# Predictions of a model fitted to DFT for possibly hypothetical materials (not first-principles results)

Task: estimate the ML-r2SCAN result for rhombohedral Al2Pd6Mn [R-3m, #166].
Answer: bulk modulus 159 GPa

Q: What does ML-r2SCAN give for rhombohedral ScCsS2 [R-3m, #166]?
A: The hole mass is 0.81 m_e.